Estimated by a model fitted to DFT

{"formula": "3C-silicon carbide", "sg": "#216", "case": "diffusion of interstitial molybdenum, net charge +4", "xc": "surrogate r²SCAN", "migration barrier [eV]": 2.76}